Machine-learning estimates, not calculations

ML-r²SCAN+rVV10 run on cubic TbTe(100)/cubic ScSb(100) junction finished: separation work = 1.1 J m⁻²